Machine-learning estimates for materials that may not exist

an ML model of a dielectric-dependent hybrid + SOC run on Pb0.5Sr0.5SnO3/NaNbO3 heterojunction on a (001) PrScO3 substrate (remark: this method failed a lab check) finished: barrier height for electrons going from Sr0.5Pb0.5SnO3 to NaNbO3 = -0.64 eV
ML-r2SCAN with HSE06 band edges run on GaN(0001)–NiP3 interface (remark: this method failed a lab check) finished: n-type Schottky barrier height = 0.59 eV